Estimated by a model fitted to DFT

We ran ML-predicted r²SCAN+rVV10 on Im-3m Nb(110) on Cmcm ScGe2(010) and found that its work of separation is 4.4 J/m².
We ran ML-predicted r²SCAN+rVV10 on a film of cubic V3Si(100) on tetragonal HfH2(101) and found that its work of separation is 3.1 J/m².